# Estimates from a network trained on simulations for materials that may not exist (not simulated directly)

Calculations on Os(0001) on MoB2(01−12) (rhombohedral MoB2 structure) with ML-r²SCAN+rVV10 (remark: this method failed a lab check) yield an interfacial work of separation of 4.24 J/m².

Calculations on potassium praseodymium niobium oxide (KPr2NbO6) (space group C2/m, No. 12) with ML-DFT-r2SCAN yield a CBM effective mass of 2.69 m0.